These calculated values have been blurred a little, so none is exact.

What does approximate r2SCAN give for the diffusional activation energy of diffusion of Ni-site Zr via Ni vacancies in Ni (Fm-3m, #225, fcc)? 2.3 eV.
Result for diffusion of W-site Au via W vacancies in W (Im-3m, #229, bcc), approximate r2SCAN level, diffusional activation energy: about 4.5 eV.
For a system consisting of diffusion of Mo-site Si via Mo vacancies in Mo (Im-3m, #229, bcc), the approximate r2SCAN diffusional activation energy is about 4.50 eV.
For diffusion of Pt-site Al via Pt vacancies in Pt (Fm-3m, #225, fcc), approximate r2SCAN gives the diffusional activation energy as 2.1 eV.
Note on diffusion of Mo-site Ge via Mo vacancies in Mo (Im-3m, #229, bcc): diffusional activation energy with approximate r2SCAN is 4.5 eV.
For reference, the approximate r2SCAN diffusional activation energy for diffusion of Ir-site Ti via Ir vacancies in Ir (Fm-3m, #225, fcc) is 4.8 eV.
The value we adopt for the approximate r2SCAN diffusional activation energy of diffusion of Ru-site Cr via Ru vacancies in Ru (P6_3/mmc, #194, hcp) is 4.77 eV.
This section concerns diffusion of Cu-site Zn via Cu vacancies in Cu (Fm-3m, #225, fcc), whose diffusional activation energy in approximate r2SCAN is about 1.7 eV.
Within approximate r2SCAN, the diffusional activation energy for diffusion of Ir-site Au via Ir vacancies in Ir (Fm-3m, #225, fcc) comes to 4.05 eV.
At the approximate r2SCAN level, the diffusional activation energy for Ta migration by the vacancy mechanism in Co (P63/mmc, hcp, on Co's site, paired with a vacancy of Co) is about 2.01 eV.
This section concerns diffusion of Ni-site In via Ni vacancies in Ni (Fm-3m, #225, fcc), whose diffusional activation energy in approximate r2SCAN is 2.57 eV.
Evaluating the diffusional activation energy for Au migration by the vacancy mechanism in Pt (Fm-3m, fcc, on Pt's site, paired with a vacancy of Pt) with approximate r2SCAN gives about 1.7 eV.
The approximate r2SCAN result for the diffusional activation energy of Ru migration by the vacancy mechanism in Mo (Im-3m, bcc, on Mo's site, paired with a vacancy of Mo) is 3.60 eV.
Using approximate r2SCAN, we find that the diffusional activation energy for Zn migration by the vacancy mechanism in W (Im-3m, bcc, on W's site, paired with a vacancy of W) is about 5.40 eV.
If approximate r2SCAN is used for diffusion of Nb-site Mo via Nb vacancies in Nb (Im-3m, #229, bcc), the resulting diffusional activation energy is 4.66 eV.
For reference, the approximate r2SCAN diffusional activation energy for diffusion of W-site Cr via W vacancies in W (Im-3m, #229, bcc) (remark: The final single points moved r2SCAN's barrier by +0.25 eV, so it depends on the k-points, or on which electronic state a run finds) is 5.24 eV.
